Estimates for ideal, clean interfaces

P63/mmc Ti2GaN(0001) on P63/mmc Co(10-10); ML-estimated r²SCAN+rVV10; work of separation 5.4 J/m2